Q: What does ML-DFT-r2SCAN give for Ca$_{2}$Co$_{3}$Ni in R$\bar{3}$m?
A: The plasma frequency is 3.82 eV.

Q: What does ML-DFT-r2SCAN give for SrAl$_{2}$O$_{4}$ in C2?
A: The static dielectric constant is 9.9.

Task: estimate the ML-DFT-PBEsol result for a (001)-oriented surface of Ti$_{4}$Zn$_{3}$ in C2.
Answer: surface energy 1.86 J/m2

Q: What does ML-DFT-PBEsol give for the (213) surface of Sc6InAg2C3 in I4mm?
A: The work function is 3.37 eV.

Q: What does ML-HSE06 + spin-orbit coupling give for the In$_{0.1875}$Al$_{0.8125}$As$_{0.9375}$P$_{0.0625}$/InAsP (75% P) heterojunction (substrate: InP$_{0.9375}$Sb$_{0.0625}$(110)) (remark: this method failed a lab check)?
A: The electron barrier from the first layer into the second is -0.57 eV.

Task: estimate the ML-r2SCAN on a learned potential's paths result for migration of the zinc vacancy in ZnGeP$_{2}$ in I$\bar{4}$2d (ion charge: 2, path: the easiest).
Answer: migration barrier 1.55 eV

Task: estimate the ML-DFT-r2SCAN result for MgSc$_{3}$GeIr$_{3}$ in P6$_{3}$mc.
Answer: plasma frequency 2.51 eV

Q: What does ML-DFT-PBEsol give for a (109)-oriented surface of Ir$_{2}$ZrGa in I4/mmm?
A: The surface energy is 2.08 J/m2.

Task: estimate the ML model of a dielectric-dependent hybrid + spin-orbit coupling result for the NaSbO$_{3}$/PbTi$_{0.25}$Ge$_{0.75}$O$_{3}$ heterojunction (substrate: PbHf$_{0.25}$Ti$_{0.75}$O$_{3}$(001)) (remark: this method failed a lab check).
Answer: hole barrier from the first layer into the second -1.57 eV

Q: What does ML-DFT-r2SCAN give for Br$_{4}$C$_{2}$Te$_{2}$S in C2/m?
A: The electronic permittivity is 6.25.

Task: estimate the ML-r2SCAN with HSE06's shift result for amorphous Si68Ta22Ca10 oxynitride with 42% N (remark: a learned potential made the glass; this method failed a lab check).
Answer: predicted Tauc gap 3.81 eV

Q: What does ML-r2SCAN+U give for HgMg$_{2}$F$_{6}$ in P$\bar{3}$1m?
A: The electron effective mass is 0.59 m_e.